## ordered In$_{0.875}$Ga$_{0.125}$P (F$\bar{4}$3m, cubic), P-site C
ML-hybrid DFT (HSE06) results
remark: further charges may be stable
acceptor ionization energy (0/-1): 0.05 eV

## CaV$_{2}$B$_{2}$F$_{13}$ (P$\bar{3}$, trigonal)
ML-r2SCAN+U results
m$_{h}$*: 38 m₀

## NaBi2US6 (R3, No. 146), Na on the U site (Na(U)), growth conditions giving the lowest defect formation energy
ML-r2SCAN+rVV10 with HSE06 band edges results
remark: further charges may be stable
energy of defect formation with the Fermi level at the gap centre: 1.50 eV

## Tl(0001)/Bi$_{2}$O$_{3}$($\bar{1}$01) interface
ML-r2SCAN+rVV10 with HSE06 band edges results
n-type barrier height: 1.25 eV

## amorphous Si0.9Al0.1O1.95 on monolayer WS2
ML-r2SCAN with hybrid band edges results
remark: a learned potential made the glass; this method failed a lab check
electron injection barrier: 2.71 eV

## Sc6NiRu2 (Fmmm)
ML-DFT (r2SCAN) results
E$_{f}$: -0.38 eV per atom

## SrMg(100) [Pm$\bar{3}$m] on an AlInP$_{2}$(100) [P$\bar{4}$m2] [zincblende (110)] substrate
ML-r2SCAN+rVV10 results
remark: this method failed a lab check
work per unit area to separate the interface into two free surfaces: 1.69 J/m2

## K2TaAg35N7Cl20 (P-1)
ML-DFT (r2SCAN) results
remark: without LO-TO splitting
maximum zone-center phonon frequency (no LO-TO splitting): 611 cm⁻¹